Q: What does ML-r²SCAN shifted to the HSE06 gap give for Sc₆MoO₁₂ [R3̄]?
A: The refractive index at 589 nm is 2.3.

Q: What does ML-r²SCAN+rVV10 shifted to the HSE06 gap give for KAgPtBr₃F [P1̄]?
A: The refractive index at 589 nm is 2.1.

Task: estimate the ML-r²SCAN+rVV10 shifted to the HSE06 gap result for ordered CsBr₀.₈Cl₀.₂ [Immm].
Answer: refractive index at 589 nm 1.6

Task: estimate the ML-r²SCAN shifted to the HSE06 gap result for Ag₃TiF₇ [Cm].
Answer: refractive index at 589 nm 1.8

Task: estimate the ML-r²SCAN+U shifted to the HSE06 gap result for BaCdCoF6 [I4mm].
Answer: refractive index at 589 nm 1.5

Q: What does ML-r²SCAN+rVV10 shifted to the HSE06 gap give for Ge₁₁H₁₄BrNO₂ [P1̄]?
A: The refractive index at 589 nm is 2.5.

Task: estimate the ML-r²SCAN+rVV10 shifted to the HSE06 gap result for Ba₂OTe [Cmcm].
Answer: refractive index at 589 nm 2.4

Task: estimate the ML-r²SCAN+rVV10 shifted to the HSE06 gap result for Cs2(OH)Cl [P21/m].
Answer: refractive index at 589 nm 1.6

Task: estimate the ML-r²SCAN+rVV10 shifted to the HSE06 gap result for Tl₂AgAu₃Br₆Cl₆ [P2₁].
Answer: refractive index at 589 nm 2.7

Task: estimate the ML-r²SCAN+rVV10 shifted to the HSE06 gap result for C₁₈H₁₇ClO₂Ru [P1̄].
Answer: refractive index at 589 nm 1.9

Task: estimate the ML-r²SCAN+rVV10 shifted to the HSE06 gap result for Mn₁₂H₁₀Br₂HgN₄O₂ [P2/c].
Answer: refractive index at 589 nm 2.5

Q: What does ML-r²SCAN shifted to the HSE06 gap give for Y2CaZrO6 [R-3]?
A: The refractive index at 589 nm is 2.0.

Q: What does ML-r²SCAN shifted to the HSE06 gap + SOC give for DyLuCu₂O₄ [P1̄]?
A: The refractive index at 589 nm is 2.2.

Q: What does ML-r²SCAN+rVV10 shifted to the HSE06 gap give for CsBiPo2 [R-3m]?
A: The refractive index at 589 nm is 4.7.

Task: estimate the ML-r²SCAN+rVV10 shifted to the HSE06 gap result for Na₂PuF₆ [Pmmm].
Answer: refractive index at 589 nm 1.5

Q: What does ML-r²SCAN+rVV10 shifted to the HSE06 gap give for Cs₃LiTeS₉ [Cmce]?
A: The refractive index at 589 nm is 2.3.

Q: What does ML-r²SCAN shifted to the HSE06 gap give for CaAg₂(SeS₃)₂ [C2/m]?
A: The refractive index at 589 nm is 3.8.

Task: estimate the ML-r²SCAN+rVV10 shifted to the HSE06 gap result for BaAgCrTe₃ [F4̄3m].
Answer: refractive index at 589 nm 3.1

Task: estimate the ML-r²SCAN+U+rVV10 shifted to the HSE06 gap result for K₂VBr₄F₂ [C2/m].
Answer: refractive index at 589 nm 2.0

Task: estimate the ML-r²SCAN+rVV10 shifted to the HSE06 gap result for YI₂Cl [C2/m].
Answer: refractive index at 589 nm 2.0

Q: What does ML-r²SCAN shifted to the HSE06 gap give for RbNaLi₄La₆H₂₄ [Ibam]?
A: The refractive index at 589 nm is 2.2.

Task: estimate the ML-r²SCAN+U shifted to the HSE06 gap result for ZnUF6 [Fm-3m].
Answer: refractive index at 589 nm 1.4

Task: estimate the ML-r²SCAN shifted to the HSE06 gap + SOC result for FrTlI₂ [R3̄m].
Answer: refractive index at 589 nm 2.1

Task: estimate the ML-r²SCAN+rVV10 shifted to the HSE06 gap result for BaScAgS₃ [Cc].
Answer: refractive index at 589 nm 2.8

Q: What does ML-r²SCAN+rVV10 shifted to the HSE06 gap give for YMn₃Cd₃Sb₄Te₆S₃ [P1̄]?
A: The refractive index at 589 nm is 4.2.

Q: What does ML-r²SCAN+rVV10 shifted to the HSE06 gap give for CaYAgSe₃ [P2₁/m]?
A: The refractive index at 589 nm is 2.9.

Task: estimate the ML-r²SCAN+rVV10 shifted to the HSE06 gap result for N₂₆H₂₆S₂ [P2₁/m].
Answer: refractive index at 589 nm 1.7

Task: estimate the ML-r²SCAN+rVV10 shifted to the HSE06 gap result for Nb₂Hg₃Te₅I₈ [C2/m].
Answer: refractive index at 589 nm 3.5

Task: estimate the ML-r²SCAN shifted to the HSE06 gap result for Ca₄VAsN₆ [I222].
Answer: refractive index at 589 nm 2.5

Task: estimate the ML-r²SCAN shifted to the HSE06 gap result for Bi₃C₇O₁₂ [P1̄].
Answer: refractive index at 589 nm 2.1

Q: What does ML-r²SCAN shifted to the HSE06 gap give for Li₄ScAc₃S₈ [P1]?
A: The refractive index at 589 nm is 2.4.

Task: estimate the ML-r²SCAN shifted to the HSE06 gap result for YGe₂N₃ [P6₃22].
Answer: refractive index at 589 nm 2.6